Ag2CdSnTeSe3 [Cm], As incorporated on the Se sublattice, in the growth that favours it most by ML-r2SCAN+rVV10 with HSE06 band edges (remark: further charges may be stable) -> formation energy with Fermi level in mid gap 1.0 eV
GeAs2Se4 [R-3m], Al incorporated on the Ge sublattice by an ML model of the study of a defect (r2SCAN+rVV10, against HSE06's band edges) (remark: further charges may be stable) -> defect's formation energy in mid-gap, under the growth that favours it 0.2 eV
ScIn4GaAg2Se10 [I-4], Ag on the In site, in the growth that favours it most by ML-r2SCAN with HSE06 band edges (remark: further charges may be stable) -> formation energy with Fermi level in mid gap 1.0 eV
orthorhombic aluminium molybdate, N incorporated on the O sublattice, in the growth that favours it most by ML-r2SCAN with HSE06 band edges (remark: further charges may be stable) -> formation energy with Fermi level in mid gap 3.6 eV
Bi6ZnO7(PO4)2 [C2], H at an interstitial site, in the growth that favours it most by ML-r2SCAN with HSE06 band edges (remark: further charges may be stable) -> formation energy with Fermi level in mid gap 0.2 eV
rocksaline MgWN2, Cu incorporated on the Mg sublattice by an ML model of the study of a defect (r2SCAN, against HSE06's band edges) (remark: further charges may be stable) -> defect's formation energy in mid-gap, under the growth that favours it 0.7 eV
elemental selenium [P3_121], substitutional Cl, in the growth that favours it most by ML-r2SCAN+rVV10 with HSE06 band edges (remark: further charges may be stable) -> formation energy with Fermi level in mid gap 1.4 eV
Sr4Bi2O [I4mm], N incorporated on the O sublattice by an ML model of the study of a defect (r2SCAN+rVV10, against HSE06's band edges) (remark: further charges may be stable) -> defect's formation energy in mid-gap, under the growth that favours it -0.2 eV
Cu2CdGeTeSe3 [Cm], Pr on Cd's site, in the growth that favours it most by ML-r2SCAN+rVV10 with HSE06 band edges (remark: further charges may be stable) -> formation energy with Fermi level in mid gap 1.5 eV
In2TeO6 [P321], Bi on Te's site, in the growth that favours it most by ML-r2SCAN with HSE06 band edges (remark: further charges may be stable) -> formation energy with Fermi level in mid gap 4.3 eV
Cd4TeSe2S [I-42m], Zn incorporated on the Cd sublattice, in the growth that favours it most by ML-r2SCAN+rVV10 with HSE06 band edges (remark: further charges may be stable) -> formation energy with Fermi level in mid gap 0.1 eV
GePt2O6 [C2/c], N incorporated on the O sublattice by an ML model of the study of a defect (r2SCAN, against HSE06's band edges) (remark: further charges may be stable) -> defect's formation energy in mid-gap, under the growth that favours it 3.3 eV
Ag2SiTe2Se [Cmc2_1], Al at an interstitial site by an ML model of the study of a defect (r2SCAN+rVV10, against HSE06's band edges) (remark: further charges may be stable) -> defect's formation energy in mid-gap, under the growth that favours it 2.7 eV
NaBeGaSe3 [Cm], Ga on the Be site, in the growth that favours it most by ML-r2SCAN with HSE06 band edges (remark: further charges may be stable) -> formation energy with Fermi level in mid gap 0.2 eV
BiSb7Te12 [C2/m], Ge on Sb's site by an ML model of the study of a defect (r2SCAN+rVV10, against HSE06's band edges) (remark: further charges may be stable) -> defect's formation energy in mid-gap, under the growth that favours it -0.2 eV
KSiAsTe [P21/c], interstitial H, in the growth that favours it most by ML-r2SCAN with HSE06 band edges (remark: further charges may be stable) -> formation energy with Fermi level in mid gap 1.5 eV